ML-r²SCAN+rVV10 with HSE06 band edges gives monolayer SnS on RhTe2 (remark: this method failed a lab check) an electron barrier of 1.53 eV.

ML-r²SCAN+rVV10 with HSE06 band edges gives the Ir(110)–HfS$_{2}$ monolayer interface (remark: this method failed a lab check) an electron barrier of 0.60 eV.

ML-r²SCAN+rVV10 with HSE06 band edges gives monolayer WSSe (S side down) on Ir(100) (remark: this method failed a lab check) an electron barrier of 0.80 eV.

ML-r²SCAN+rVV10 with HSE06 band edges predicts that the Al(110)–GeS monolayer interface (remark: this method failed a lab check) has an electron barrier of 0.88 eV.

ML-r²SCAN+rVV10 with HSE06 band edges gives the Ti$_{2}$CCl$_{2}$–WSSe monolayer (Se side down) interface (remark: this method failed a lab check) an electron barrier of 1.45 eV.

ML-r²SCAN+rVV10 with HSE06 band edges predicts that the Au(111)–antimonene monolayer interface (remark: this method failed a lab check) has an electron barrier of 0.76 eV.

ML-r²SCAN+rVV10 with HSE06 band edges gives monolayer SnSe on Pd(110) (remark: this method failed a lab check) an electron barrier of 0.75 eV.

ML-r²SCAN+rVV10 with HSE06 band edges predicts that monolayer WSe2 on Sb(01-12) (remark: this method failed a lab check) has an electron barrier of 0.75 eV.

ML-r²SCAN+rVV10 with HSE06 band edges gives the RuAl(110)–InSe monolayer interface (remark: this method failed a lab check) an electron barrier of 0.84 eV.

ML-r²SCAN+rVV10 with HSE06 band edges gives the Td-MoTe$_{2}$–WSe$_{2}$ monolayer interface (remark: this method failed a lab check) an electron barrier of 1.21 eV.

ML-r²SCAN+rVV10 with HSE06 band edges predicts that the ZrSiTe–WSSe monolayer (Se side down) interface (remark: this method failed a lab check) has an electron barrier of 1.62 eV.

ML-r²SCAN+rVV10 with HSE06 band edges predicts that the ZrSiSe–HfSe$_{2}$ monolayer interface (remark: this method failed a lab check) has an electron barrier of 0.31 eV.